Estimates for ideal, clean interfaces

crystal & theory & remark & work of separation [J/m²] \\
\hline
Cmcm FeAl6(100) on Fm-3m CsH(110) & surrogate r²SCAN+rVV10 & this method failed a lab check: work of separation & 1.11 \\
cubic ScSe(100)/orthorhombic PtGe$_{2}$(110) interface & surrogate r²SCAN+rVV10 & - & 1.42 \\
tetragonal FePt(101)/orthorhombic Fe$_{3}$C(110) interface & surrogate r²SCAN+rVV10 & - & 4.31 \\
Fd-3m Fe3O4(111) on Pm-3m ScAl3(111) & surrogate r²SCAN+rVV10 & - & 2.58 \\
cubic LaPb$_{3}$(111)/hexagonal NbSe$_{2}$(0001) interface & surrogate r²SCAN+rVV10 & - & 1.01 \\
I4/mmm Pa(101) on P42/mnm SnO2(101) & surrogate r²SCAN+rVV10 & this method failed a lab check: work of separation & 6.79 \\
α-SrTa$_{2}$O$_{6}$(001)/cubic GaAs(110) interface & surrogate r²SCAN+rVV10 & - & 0.56 \\
tetragonal FePt(001)/rhombohedral MoB$_{2}$(01-12) interface & surrogate r²SCAN+rVV10 & - & 4.16 \\
hexagonal Mg(10-11)/cubic Nb$_{3}$Sn(111) interface & surrogate r²SCAN+rVV10 & - & 2.25 \\
tetragonal Cu$_{2}$CdGeSe$_{4}$(001)/rock-salt NiO(100) interface & surrogate r²SCAN+rVV10 & - & 0.83 \\
R-3c Ni3C(11-23) on Pm-3m LaSn3(100) & surrogate r²SCAN+rVV10 & - & 2.72 \\
cubic Sc$_{3}$InN(100)/hexagonal Mg(10-10) interface & surrogate r²SCAN+rVV10 & - & 1.69 \\
hexagonal NiSb(10-10)/cubic ScAl$_{3}$(111) interface & surrogate r²SCAN+rVV10 & - & 1.48 \\
rhombohedral NaYS$_{2}$(10-14)/cubic ZrOS(110) interface & surrogate r²SCAN+rVV10 & - & 0.9 \\
CsCl-type TmTl(100)/orthorhombic CaTiO$_{3}$(010) interface & surrogate r²SCAN+rVV10 & this method failed a lab check: work of separation & 3.49 \\
rhombohedral Sb(0001)/tetragonal CaMoO$_{4}$(112) interface & surrogate r²SCAN+rVV10 & this method failed a lab check: work of separation & 0.35 \\
rock-salt NdTe(100)/hexagonal Ti(10-10) interface & surrogate r²SCAN+rVV10 & - & 2.23 \\
Ba(110)/MoO$_{2}$(010) (tugarinovite structure) interface & surrogate r²SCAN+rVV10 & this method has passed no lab check, and failed one on pairs that react & 2.31 \\
P63/mcm Nb5N6(0001) on Fd-3m LuRh2(111) & surrogate r²SCAN+rVV10 & - & 4.5 \\
γ-AgI(100)/tetragonal Ca$_{4}$Sb$_{2}$O(001) interface & surrogate r²SCAN+rVV10 & - & 0.66 \\
bcc Na(110)/hexagonal Pr(0001) interface & surrogate r²SCAN+rVV10 & - & 0.8 \\
R-3m As(0001) on P63mc ZnS(0001)A & surrogate r²SCAN+rVV10 & this method failed a lab check: work of separation & 0.3 \\
P63mc MoN(11-20) on Pm-3m ZrRh3(111) & surrogate r²SCAN+rVV10 & - & 4.36 \\
rhombohedral SmSI(0001)/cubic AlP(111)A interface & surrogate r²SCAN+rVV10 & - & 0.33 \\
Pm-3n V3Si(100) on Fm-3m ZrN(100) & surrogate r²SCAN+rVV10 & - & 3.55 \\
trigonal Ag$_{2}$F(01-11)/cubic GaSb(110) interface & surrogate r²SCAN+rVV10 & this method failed a lab check: work of separation & 1.26 \\
hexagonal InGaO$_{3}$(0001)/zircon-type ZrSiO$_{4}$(100) interface & surrogate r²SCAN+rVV10 & - & 1.04 \\
trigonal Zr$_{5}$Te$_{6}$(10-10)/tetragonal Ba$_{2}$PbO$_{4}$(112) interface & surrogate r²SCAN+rVV10 & this method failed a lab check: work of separation & 2.49 \\
cubic YPt$_{3}$(100)/cubic Ba$_{2}$MgWO$_{6}$(100) interface & surrogate r²SCAN+rVV10 & this method failed a lab check: work of separation & 2.61 \\
Cmc21 K2S3(010) on Pm-3m TlCl(100) & surrogate r²SCAN+rVV10 & - & 0.54 \\
cubic ScPt(111)/cubic SrPd$_{2}$(100) interface & surrogate r²SCAN+rVV10 & - & 2.49 \\
δ-Ni$_{2}$Si(001)/TiSi$_{2}$(021) [Cmcm] interface & surrogate r²SCAN+rVV10 & - & 3.61 \\